* stack of two PbBi2Te2S2 monolayers: ML-r2SCAN+rVV10 (remark: this method failed a lab check) work of separation 0.29 J/m^2
* stack of two Pd2TlS3 monolayers: ML-r2SCAN+rVV10 (remark: this method failed a lab check) work of separation 0.50 J/m^2
* stack of two Sb2TeS2 monolayers: ML-r2SCAN+rVV10 (remark: this method failed a lab check) work of separation 0.30 J/m^2
* bilayer V2CTe2: ML-r2SCAN+rVV10 (remark: this method failed a lab check) work of separation 0.38 J/m^2
* bilayer InSiTe3: ML-r2SCAN+rVV10 (remark: this method failed a lab check) work of separation 0.26 J/m^2
* bilayer KSeSO3F3: ML-r2SCAN+rVV10 (remark: this method failed a lab check) work of separation 0.18 J/m^2
* bilayer ZrBr: ML-r2SCAN+rVV10 (remark: this method failed a lab check) work of separation 0.28 J/m^2
* bilayer CrTiTe4: ML-r2SCAN+rVV10 (remark: this method failed a lab check) work of separation 0.39 J/m^2
* stack of two LiAuI4 monolayers: ML-r2SCAN+rVV10 (remark: this method failed a lab check) work of separation 0.25 J/m^2
* stack of two Ni3Se4 monolayers: ML-r2SCAN+rVV10 (remark: this method failed a lab check) work of separation 0.50 J/m^2
* stack of two NiV4N2H8O4 monolayers: ML-r2SCAN+rVV10 (remark: this method failed a lab check) work of separation 0.56 J/m^2
* bilayer NiBr2: ML-r2SCAN+rVV10 (remark: this method failed a lab check) work of separation 0.22 J/m^2
* bilayer AuBr: ML-r2SCAN+rVV10 (remark: this method failed a lab check) work of separation 0.25 J/m^2
* stack of two V2NTe2 monolayers: ML-r2SCAN+rVV10 (remark: this method failed a lab check) work of separation 0.36 J/m^2
* bilayer BiS2O5(OH): ML-r2SCAN+rVV10 (remark: this method failed a lab check) work of separation 0.32 J/m^2
* bilayer CdAu2Se4 (space group 160): ML-r2SCAN+rVV10 (remark: this method failed a lab check) work of separation 0.35 J/m^2
* stack of two ThS3 monolayers: ML-r2SCAN+rVV10 (remark: this method failed a lab check) work of separation 0.28 J/m^2
* bilayer As2SO6: ML-r2SCAN+rVV10 (remark: this method failed a lab check) work of separation 0.31 J/m^2
* stack of two ZrTeS monolayers: ML-r2SCAN+rVV10 (remark: this method failed a lab check) work of separation 0.28 J/m^2
* stack of two WO2Br2 monolayers: ML-r2SCAN+rVV10 (remark: this method failed a lab check) work of separation 0.24 J/m^2
* stack of two TaTcSe4 monolayers: ML-r2SCAN+rVV10 (remark: this method failed a lab check) work of separation 0.35 J/m^2
* stack of two Mg3Si4O10(OH)2 monolayers: ML-r2SCAN+rVV10 (remark: this method failed a lab check) work of separation 0.25 J/m^2
* bilayer P3IrSe8: ML-r2SCAN+rVV10 (remark: this method failed a lab check) work of separation 0.28 J/m^2
* stack of two AuI monolayers: ML-r2SCAN+rVV10 (remark: this method failed a lab check) work of separation 0.26 J/m^2
* stack of two MoO3 monolayers: ML-r2SCAN+rVV10 (remark: this method failed a lab check) work of separation 0.38 J/m^2
* stack of two Ta2Te monolayers: ML-r2SCAN+rVV10 (remark: this method failed a lab check) work of separation 0.52 J/m^2
* stack of two Sc2Te3 monolayers: ML-r2SCAN+rVV10 (remark: this method failed a lab check) work of separation 0.29 J/m^2
* stack of two NbS3 monolayers: ML-r2SCAN+rVV10 (remark: this method failed a lab check) work of separation 0.34 J/m^2
* bilayer NbNiTe5: ML-r2SCAN+rVV10 (remark: this method failed a lab check) work of separation 0.35 J/m^2
* stack of two CoI2 monolayers: ML-r2SCAN+rVV10 (remark: this method failed a lab check) work of separation 0.22 J/m^2
* stack of two CdPSe3 monolayers: ML-r2SCAN+rVV10 (remark: this method failed a lab check) work of separation 0.25 J/m^2
* stack of two AgAuBr4 monolayers: ML-r2SCAN+rVV10 (remark: this method failed a lab check) work of separation 0.24 J/m^2